{"formula": "ZnN4H4O4·4H2O", "sg": "P-1", "xc": "ML-r2SCAN+U+rVV10 and HSE06", "electronic permittivity": 2.4}